Predictions of a model fitted to DFT (not calculations)

Se0.52Ge0.21In0.15Te0.12 glass | ML-r2SCAN+rVV10 (remark: a learned potential made the glass) | volumetric mass density: 4.96 g/cm^3
Y0.53Hf0.19Al0.18Ta0.1O1.7 glass | ML-r2SCAN+rVV10 (remark: a learned potential made the glass) | volumetric mass density: 6.18 g/cm^3
amorphous Ni49Mn24Al27 | ML-r²SCAN (remark: a learned potential made the glass) | volumetric mass density: 6.53 g/cm^3
Se0.71Ge0.15Sb0.14 glass | ML-r2SCAN+rVV10 (remark: a learned potential made the glass) | volumetric mass density: 4.56 g/cm^3